Estimates, from a fitted model

Columns: ML-estimated volume per atom [Å^3]; ML-estimated T_m [K]; ML-estimated Young's modulus [GPa]
La3AsSe5Br2 = 28, 1300, 53
Cs4BBr3N6 = 27, 670, 17.7
Rb3Y(PS4)2 = 28, 1100, 26.4
PdSb3 = 25, 870, 88
Mn3P2H8O12 = 9.5, 820, 69
Ag4In6Rb = 24, 710, 52
ZrTiCuS5 = 19.3, 1400, 75
FeAsHf = 15.1, 1900, 210
Rb4Zn3H10 = 17.9, 590, 25.8
DyFe1.2Co0.8Si2 = 15.0, 1800, 223
CsKAs2O6 = 17.9, 980, 40.7
Dy2TlTe5Ag3 = 29, 1200, 49.4
Ba4Na3Fe3Sb2F30 = 14.5, 880, 48.7
Cs2V3Se6 = 27, 1200, 32.8
Nd(NO3)(CrO4)·3H2O = 10.9, 610, 35.5
Sr2InIrO6 = 13.2, 1800, 132
Al4CdAs4Se = 24, 1700, 90
TmIrGe = 18.1, 2100, 181
H6MnN8O5 (space group Fdd2) = 10.4, 400, 22.3
CaSO3(SeO3) = 14.5, 860, 41.7
CuBiPtSe3 = 23, 990, 52
Cs3H11Si3Cu2 = 18.1, 530, 21.2
P5H4ON2Cl2 = 16.3, 470, 23.0
NdCo4Ga4 = 15.0, 1400, 164
K3Nb2AsS11 = 25, 920, 28.3
Ca2V2H4CO7 = 10.7, 1200, 80
NiTl = 18.1, 1100, 116
Eu1.98Pt3Si5Sm0.02 (space group Ibam) = 17.7, 1700, 159
K2SiAs2 = 29, 1000, 26.1
HgBiCl5 = 28, 560, 22.2
Rb2Be2PbF8 = 14.5, 890, 49.3
KNa4O6N5H2 = 13.2, 580, 30.5